These calculated values have been blurred a little, so none is exact.

The segregation energy with respect to a bulk site that approximate r2SCAN (VASP, relaxed) assigns to As substituting for Ge in plane 3 (site 3, 3 Ge and 1 Si neighbors) at the a-Ti0.33(Si,Ge)0.67/Si0.5Ge0.5 interface, sample 3 is -0.21 eV.
The table lists the approximate r2SCAN highest solute-jump saddle-point energy E_sp for vacancy-mediated indium diffusion on the boron sublattice in zinc-blende BAs (charge state -3) (remark: The r2SCAN search in 216 sites also met a path whose top is at only about 3.4 eV) as 1.3 eV.
Question: For a Σ3(112) twin boundary in Rh with O occupying interstitial position 2, what is the ΔE_seg per defect in approximate r2SCAN (Ansatz, on a learned potential's structure, mesh ang: 32)? Answer: -0.11 eV.
If approximate r2SCAN+rVV10 with HSE06 band edges is used for a vertical PdSe2/MoTeS heterostructure of monolayers (remark: this method failed a lab check: barrier for holes), the resulting valence band lineup (MoTeS measured from PdSe2) is -0.04 eV.
Approximate HSE06 + SOC puts the conduction band lineup (GaAs0.875Sb0.125 measured from In0.1875Ga0.8125As) for the interface of InGaAs (18.75% In) with GaAsSb (12.5% Sb) on InP(001) at 0.26 eV.
The approximate r2SCAN result for the E_bind (F_{S}^0 + H_{i}^- -> (F_{S}-H_{i})^-, isolated defects minus complex) of hydrogen at an interstitial site adjacent to fluorine on the sulfur site in molybdenite (MoS2) (P6_3/mmc) is 1.12 eV.
If approximate r2SCAN is used for the Si/Si0.75Ge0.25(001) heterojunction with Na incorporated interstitially at the interface (1.66×10¹⁴ atoms/cm²) (remark: the alloy is an ordered stand-in), the resulting interfacial interstitial energy relative to the main interface site is -0.02 eV.
Approximate r2SCAN+rVV10 with HSE06 band edges puts the conduction band lineup (phosphorene measured from BiI3) for phosphorene on BiI3 at 0.5 eV.
For the interface of AlGaN (43.75% Al) with AlGaN (12.5% Al) on GaN(0001), the approximate HSE06 + SOC conduction band lineup (Al0.125Ga0.875N measured from Al0.4375Ga0.5625N) is -0.33 eV.
Method: approximate HSE06; property: segregation energy E_seg from the In0.5Al0.5As interior; structure: substitutional Bi on the As site at the In0.5Al0.5As/In0.5Ga0.5As(001) interface (1.44×10¹⁴ atoms/cm²); value: about -0.15 eV.
For Zr5Pb3 in contact with GaN(0001) (remark: this method failed its lab check), we find the approximate r2SCAN with HSE06 band edges Φ_Bp to be about 3.46 eV.
